Surrogate-model predictions

| Compound | Theory | Remark | Work of separation [J/m²] |
|---|---|---|---|
| film of WN(0001) on VH$_{2}$(111) | ML-estimated r2SCAN+rVV10 | - | 5.44 |
| film of NbO(100) on BaNb$_{4}$O$_{6}$(001) | ML-estimated r2SCAN+rVV10 | - | 3.94 |
| Fm-3m ZrN(100) on P213 PdGa(110) | ML-estimated r2SCAN+rVV10 | - | 2.21 |
| film of ZrS(001) on BaAg$_{5}$(10$\bar{1}$0) | ML-estimated r2SCAN+rVV10 | - | 0.9 |
| film of VTc(110) on TiB(210) | ML-estimated r2SCAN+rVV10 | - | 4.89 |
| I-43d Bi4Si3O12(110) on R-3 BaSnF6(01-12) | ML-estimated r2SCAN+rVV10 | - | 0.56 |
| film of Al(111) on SrMoO$_{4}$(112) | ML-estimated r2SCAN+rVV10 | this method failed a lab check: work of separation | 0.63 |
| film of Pt$_{2}$Si$_{3}$(10$\bar{1}$0) on ZnAl$_{2}$Te$_{4}$(100) | ML-estimated r2SCAN+rVV10 | this method failed a lab check: work of separation | 0.49 |
| film of HfB$_{2}$(10$\bar{1}$1) on Pt$_{2}$Te$_{3}$(0001) | ML-estimated r2SCAN+rVV10 | - | 1.18 |
| film of YGe$_{3}$(010) on Ga$_{2}$AsP(100) [zincblende (110)] | ML-estimated r2SCAN+rVV10 | this method failed a lab check: work of separation | 1.84 |
| film of FePt(100) on CaMg$_{2}$As$_{2}$(0001) | ML-estimated r2SCAN+rVV10 | this method failed a lab check: work of separation | 2.28 |
| film of Co$_{2}$FeAl(100) on Pd(100) | ML-estimated r2SCAN+rVV10 | - | 5.28 |
| Fm-3m K2SnCl6(110) on Ama2 Sr2SnS4(010) | ML-estimated r2SCAN+rVV10 | - | 0.31 |
| film of Ti$_{3}$AlN(100) on Ta$_{2}$C(01$\bar{1}$1) | ML-estimated r2SCAN+rVV10 | - | 4.01 |
| film of ThTe(110) on SnO$_{2}$(100) | ML-estimated r2SCAN+rVV10 | this method failed a lab check: work of separation | 3.2 |
| Pmn21 Cu2HgSiSe4(010) on R-3m MgAl2Se4(0001) | ML-estimated r2SCAN+rVV10 | - | 0.25 |